{"compound": "orthorhombic FeGd₃O₆(010) surface", "space_group": "Cmc2₁", "method": "ML-RPBE", "adsorption energy of atomic chlorine at the GGA-RPBE level [eV]": -0.86}
{"compound": "Pt4Cu", "space_group": "C2/m", "system": "(101) surface", "method": "an ML model of the study of adsorption in HSE06+D4 (starting from r²SCAN's structures)", "E_ads of CO (HSE06+D4) [eV]": -2.21}
{"compound": "Mn", "space_group": "Fm-3m", "system": "(111) surface", "method": "ML-DFT-r2SCAN", "hydrogen adsorption energy calculated with the r²SCAN functional [eV]": -0.70}
{"compound": "cubic GaInLaY(110) surface", "space_group": "F-43m", "method": "ML-RPBE", "adsorption energy of atomic hydrogen at the GGA-RPBE level [eV]": -0.52}
{"compound": "trigonal B₃Cs₁₀Ga₄WZr(10-10) surface", "space_group": "P-3", "method": "ML-RPBE", "adsorption energy of atomic chlorine at the GGA-RPBE level [eV]": -2.20}
{"compound": "In2Ga38Co4As35", "space_group": "P1", "system": "(1-11) surface", "method": "ML-RPBE", "adsorption energy of atomic hydrogen at the GGA-RPBE level [eV]": -0.21}
{"compound": "cubic AlGeLiRh(111) surface", "space_group": "F-43m", "method": "ML-RPBE", "adsorption energy of atomic hydrogen at the GGA-RPBE level [eV]": -0.16}
{"compound": "rhombohedral S₃Sn(0001) surface", "space_group": "R-3m", "method": "an ML model of the study of adsorption in HSE06 (starting from r²SCAN+rVV10's structures)", "HSE06 adsorption energy of O [eV]": 2.37}
{"compound": "Cu2MgSiS4", "space_group": "Pmn21", "system": "(120) surface", "method": "an ML model of the study of adsorption in HSE06+D4 (starting from r²SCAN+rVV10's structures)", "S* adsorption energy ΔE_ads (hybrid DFT, HSE06+D4) [eV]": 0.76}
{"compound": "CsZn2InSe4", "space_group": "Pmc21", "system": "(120) surface", "method": "an ML model of the study of adsorption in HSE06+D4 (starting from r²SCAN+rVV10's structures)", "S* adsorption energy ΔE_ads (hybrid DFT, HSE06+D4) [eV]": 0.32}
{"compound": "Mg5NiPt4", "space_group": "P4/mmm", "system": "(101) surface", "method": "ML-DFT-r2SCAN", "chlorine adsorption energy calculated with the r²SCAN functional [eV]": -2.00}
{"compound": "tetragonal Si₂TmV₂(213) surface", "space_group": "I4/mmm", "method": "ML-RPBE", "adsorption energy of atomic oxygen at the GGA-RPBE level [eV]": -2.34}